# A fitted model's guesses for real and hypothetical materials (not first-principles results)

At the ML-r²SCAN level, cubic S4CdGa12Sb6P4 in I-43m (temperature: 300) shows an isotopically pure average lattice thermal conductivity at 300 K (r2SCAN, BTE) of 8 W/m-K.
At the ML-r2SCAN+rVV10 level, Mg2CdSe3 in Cmc21 (at 300 K) shows a κ_lat without phonon-isotope scattering of 6 W/m-K.